Machine-learning estimates, not calculations

Fm-3m VN(100) on Fdd2 PtF4(010); estimated r²SCAN+rVV10 (remark: this method failed a lab check: work of separation); work per unit area to separate the interface into two free surfaces: 2.94 J m⁻²